Rb2PuI2Br4 (C2/m); ML-r2SCAN+U; estimated energy band gap: 1.01 eV
Co2Si contact on 4H-SiC(0001); ML-r2SCAN with HSE06 band edges (remark: this method failed a lab check); electron injection barrier: 1.43 eV
CaHfIrO6 (P1); ML-HSE06; estimated energy band gap: 1.83 eV
CuTaAsO6 (P-31c), at 300 K; ML-r2SCAN; κL (isotopically pure): 3.4 W/mK
amorphous 55.6Al2O3·29.6Sc2O3·11.1TiO2·3.7SiO2; ML-HSE06 (remark: a learned potential made the glass); estimated electronic gap counting tail states: 4.73 eV
β-AlGaO3/β-(AlxGa1−x)2O3 (x = 0.375) heterojunction grown on β-Al0.75In0.25GaO3(010); an ML model of a dielectric-dependent hybrid with spin–orbit coupling (remark: this method failed a lab check); ΔEc (second layer relative to the first layer): -0.31 eV
hexagonal TaS2(0001)/orthorhombic Zn2SnO4(001) [spinel (100)]; ML-r2SCAN+rVV10 (remark: this method failed a lab check); work of separation W_sep: 0.60 J/m²
Ti2RuPdSb2 (I-42d); ML-r2SCAN; bulk modulus K: 143 GPa
MgSnP2O7 (P21/c), Sn-on-P antisite; ML-DD-RSH-CAM (remark: further charges may be stable); acceptor level (0/-) above Ev: 2.42 eV
CrWO6 (R-3), temp. 300 K; ML-r2SCAN; κL (isotopically pure): 5.9 W/mK
barium cerate (Imma), O vacancy migration, ion charge: -2, path: the easiest; ML-r2SCAN on a learned potential's paths; migration energy: 0.49 eV
Sr6YMn4Tl3O18 (P21/c); ML-r2SCAN+U (remark: without LO-TO splitting); highest phonon wavenumber at q = 0 (without LO–TO splitting): 709 cm-1
monolayer WSi2N4 on Pt(111); ML-r2SCAN+rVV10; unrelaxed work of separation W_sep: 0.56 J/m²
LiB6C (Cmce), temperature: 300; ML-r2SCAN; directionally averaged lattice thermal conductivity κl at 300 K for a monoisotopic composition (Peierls–Boltzmann equation, r2SCAN): 45 W/mK
SiGe–amorphous Si0.9Nb0.1O2.05 interface; ML-r2SCAN with hybrid band edges (remark: a learned potential made the glass; this method failed a lab check); conduction band offset (CBO, the insulator minus the semiconductor): 2.54 eV
W(110) on a ZnWO4(010) substrate; ML-r2SCAN+rVV10 with HSE06 band edges; electron injection barrier: 0.36 eV